Estimates for ideal, clean interfaces

ML-r2SCAN+rVV10 predicts that Cmcm Y3Ge4(001) on P-6m2 InSe(0001) (remark: this method failed a lab check: work of separation) has a work of separation of 0.72 J/m^2.
ML-r2SCAN+rVV10 gives MgNb₂O₆(100) (Pbcn) with a ScAl₃N₄(010) (Cm) [wurtzite (11-20)] overlayer a work of separation of 1.78 J/m^2.
ML-r2SCAN+rVV10 predicts that CuPN₂(110) (I4̄2d) with a NiSi₂(111) (Fm3̄m) overlayer (remark: this method failed a lab check: work of separation) has a work of separation of 2.13 J/m^2.
ML-r2SCAN+rVV10 gives ScN(100) (Fm3̄m) with a WB(001) (I4₁/amd) overlayer (remark: this method failed a lab check: work of separation) a work of separation of 3.26 J/m^2.
ML-r2SCAN+rVV10 predicts that RbTbSe₂(112̄0) (R3̄m) with a RbLuS₂(0001) (R3̄m) overlayer has a work of separation of 0.35 J/m^2.
ML-r2SCAN+rVV10 gives NaInS₂(101̄4) (R3̄m) with a KTaO₃(110) (Pm3̄m) overlayer a work of separation of 0.6 J/m^2.
ML-r2SCAN+rVV10 predicts that Li₂PdO₂(001) (Immm) with a SrHg(110) (Pm3̄m) overlayer (remark: this method failed a lab check: work of separation) has a work of separation of 1.02 J/m^2.
ML-r2SCAN+rVV10 predicts that P63/mmc TaS2(0001) on R-3m Sb2Te3(0001) (remark: this method failed a lab check: work of separation) has a work of separation of 0.33 J/m^2.
ML-r2SCAN+rVV10 predicts that Ti-ended CaTiO₃(010) (orthorhombic perovskite type) with a Co(0001) overlayer (remark: this method failed a lab check: a work of adhesion's change between two substrates) has a work of separation of 1.63 J/m^2.
ML-r2SCAN+rVV10 gives P-31c Ti6O(0001) on Fd-3m HfMo2(111) a work of separation of 5.83 J/m^2.
ML-r2SCAN+rVV10 predicts that HfO₂(111) (Fm3̄m) with a Pt₃Si(110) (C2/m) overlayer (remark: this method failed a lab check: work of separation) has a work of separation of 1.03 J/m^2.
ML-r2SCAN+rVV10 gives NbO(100) (Pm3̄m) with a V₃S(100) (I4̄2m) overlayer a work of separation of 3.5 J/m^2.